Estimates from a network trained on simulations for known or invented materials (not first-principles results)

ML-r²SCAN with HSE06's shift gives amorphous Ga74Fe26 oxynitride with 7% N (remark: a learned potential made the glass; this method failed a lab check) an index of refraction at 633 nm of 1.968.
ML-r²SCAN shifted to the HSE06 gap predicts that CaMg2NiH8 (P-3m1) has a n(E ⊥ c) at 589 nm of 2.31.
ML-r2SCAN predicts that HfV2Ge2B3 (I-4) has a stiffness matrix element C13 of 117 GPa.
ML-r²SCAN shifted to the HSE06 gap predicts that RbAgPtF6 (P312) has a n(E ⊥ c) at 589 nm of 1.58.
ML-r2SCAN predicts that CaYIrGe2 (C2/m) has a lowest plasma frequency ω_p of 1.73 eV.
ML-r²SCAN shifted to the HSE06 gap + spin-orbit coupling gives Ba11Sb4Te5 (Cc) a double refraction at long wavelengths of 0.051.
ML-r2SCAN predicts that CrIrAu2 (I4/mmm) has an Im ε_inter at ħω = 3 eV of 16.3.
ML-r2SCAN predicts that CaTi2Al8Fe9B4W (Cmmm) has a N(E_F) of 0.427 per eV per atom.
ML-r²SCAN+rVV10 gives K8SnPo6 (Pmn21) a gap to the next-higher conduction band of 0.39 eV.
ML-r²SCAN+U predicts that NiY2CoO5 (Pnma) has an estimated band gap volume deformation potential of 2.46 eV.
ML-r2SCAN predicts that Ru3Al (P4/mbm) has an Im ε_inter at ħω = 0.75 eV of 58.
ML-r²SCAN+U predicts that Cu2Mo3O8 (P63mc) has a mean vibrational frequency of 375 cm-1.